ML estimates for possibly hypothetical materials (not first-principles results):

Compound & Space group & Functional & Plasma frequency [eV] \\
\hline
Y5Cu2 & C2/c & ML-r²SCAN & 1.52 \\